We used a machine-learned model to estimate what the named method would give for every value below; these are not calculations or measurements. Some random noise has been added.

For Nb on Si's site next to Sc on Si's site in diamond cubic Si (Fd-3m), the pairing energy (energy released on pairing) for neutral pair from neutral constituents expected from estimated HSE06 is 3.34 eV.
[estimated r2SCAN] The relaxed work of separation (cost per unit area of detaching the film, with the impurity on the more favourable face) for the Co(0001)/rock salt-structured TiC(110) interface with S at a coverage of 0.40 ML (remark: not checked against measurements) is 2.1 J/m².
The binding energy (> 0 is attractive) for neutral pair from neutral constituents for H$_\text{O}$-C$_\text{O}$ in beta-Ga$_2$O$_3$, according to estimated HSE06, is 0.0 eV.
Turning to an O-site vacancy neighboring an Ag dopant on a Sn site (VO–AgSn) in α-SnO (P4/nmm), the estimated HSE06 binding energy of the complex (neutral defects, energy released on pairing) amounts to 1.58 eV.
For the Ir(001)/lithium metasilicate-structured Li2SiO3(100) boundary decorated with 3.4 F atoms per square nanometre (remark: not checked against measurements), the estimated r2SCAN separation energy per unit area (after relaxation, impurity kept on the side that minimizes the energy) is about 0.3 J/m².
Estimated binding energy (positive if they attract) (between neutral defects) for the O–Al complex (O$_{S}$–Al$_{i}$) in tungstenite (tungsten disulphide) (No. 194) (estimated HSE06): about 0.66 eV.
The estimated r2SCAN value of the relaxed work of separation for an overlayer of Ca(001) on aluminium diboride-structured ScB2(10-11) with O at 11.9 atoms per nm² at the buried interface (remark: not checked against measurements) is 0.63 J/m².
Modelling interstitial molybdenum complexed with aluminum-site tungsten (Mo_i–W_Al) in θ-Al2O3 (C2/m, No. 12) with estimated HSE06, one finds that the Eb (neutral defects, positive if bound) is 2.6 eV.
The estimated r2SCAN functional places the bulk-to-interface segregation energy for one Ni atom in an interstitial position at the plane of contact between Zn (hcp) and Si(111) (remark: an idealized interface) at -1.28 eV.
The estimated r2SCAN number for the bulk-to-interface segregation energy of an interstitial Fe atom at an interface site in the NiB/Si(001) stack (remark: an idealized interface) is -2.09 eV.
Modelling an interstitial Ta atom at the interface of Si(001) with an overlayer of a-Sc0.9Al0.1O1.5 (remark: an idealized interface; a learned potential made the glass) with estimated r2SCAN, one finds that the bulk-to-interface segregation energy is -0.09 eV.
